Estimated by a model fitted to DFT

According to ML-predicted r2SCAN meta-GGA, vacancy-mediated sulfur diffusion on the carbon sublattice in 4H-silicon carbide (P63mc) (2- charge state) has a migration barrier of 4.04 eV.
According to surrogate HSE06 hybrid DFT, C on O's site next to Lu on Hf's site in HfO2 (Pca21) has a pairing energy (C(O)[4+] + Lu(Hf)[-] -> (C(O)-Lu(Hf))[3+], positive if bound) of 0.89 eV.
At the estimated HSE06 hybrid DFT level, the C(i)-Fe(i) associate in silicon-I (remark: shallow levels aren't counted) shows a transition level ε(0/-) measured from the VBM of 1.04 eV.
According to surrogate HSE06 hybrid DFT, the H(i)-Mn(i) associate in zincite (zinc oxide) (remark: shallow levels aren't counted) has a transition level ε(3+/2+) measured down from the CBM of 1.54 eV.
According to ML-estimated HSE06 hybrid DFT, the Fe(Ga)-Sc(Ga) associate in monoclinic gallium(III) oxide (remark: shallow levels aren't counted) has a transition level ε(+/0) measured from the VBM of 0.72 eV.
At the ML-HSE06 hybrid DFT level, the Va(O)-Na(i) associate in α-quartz silica shows a pairing energy (Va(O)[2+] + Na(i)[+] -> (Va(O)-Na(i))[3+], positive if bound) of -1.63 eV.
According to ML-estimated HSE06 hybrid DFT, the Si(C)-Sn(C) associate in cubic diamond (carbon) (remark: shallow levels aren't counted) has a transition level ε(2+/+) measured from the VBM of 0.2 eV.
According to ML-predicted HSE06 hybrid DFT, the P(Ge)-C(i) associate in diamond-cubic germanium has a pairing energy (P(Ge)[+] + C(i)[0] -> (P(Ge)-C(i))[+], positive if bound) of 0.57 eV.
At the surrogate HSE06 hybrid DFT level, the Te(Se)-Va(Se) associate in zinc-blende ZnSe (F-43m) shows a pairing energy (neutral defects, positive if bound) of 0.35 eV.
According to ML-HSE06 hybrid DFT, the O(N)-Cr(i) associate in hexagonal gallium nitride (remark: shallow levels aren't counted) has a transition level ε(2+/+) measured down from the CBM of 1.27 eV.
At the estimated HSE06 hybrid DFT level, the Li(Al)-Ni(Al) associate in α-aluminum oxide (R-3c) shows a pairing energy (Li(Al)[-] + Ni(Al)[0] -> (Li(Al)-Ni(Al))[-], positive if bound) of 0.96 eV.
According to surrogate HSE06 hybrid DFT, the Sn(Al)-C(i) associate in wurtzite aluminum nitride has a pairing energy (Sn(Al)[+] + C(i)[+] -> (Sn(Al)-C(i))[2+], positive if bound) of -0.47 eV.
According to estimated r2SCAN meta-GGA, antimony hopping between interstitial positions in rutile titanium dioxide (P42/mnm) (3+ charge state) has a migration barrier of 1.5 eV.
At the surrogate HSE06 hybrid DFT level, the Fe(In)-Na(In) associate in IGZO (P2/m) (ordered alloy phase) shows a pairing energy (Fe(In)[0] + Na(In)[0] -> (Fe(In)-Na(In))[0], positive if bound) of 0.67 eV.
At the estimated HSE06 hybrid DFT level, Se on As's site next to interstitial Na in zinc-blende GaAs (F-43m) shows a pairing energy (Se(As)[+] + Na(i)[+] -> (Se(As)-Na(i))[2+], positive if bound) of -0.4 eV.
At the ML-estimated HSE06 hybrid DFT level, the Ti(Zr)-K(i) associate in baddeleyite (zirconium dioxide) shows a pairing energy (Ti(Zr)[2-] + K(i)[+] -> (Ti(Zr)-K(i))[-], positive if bound) of 0.98 eV.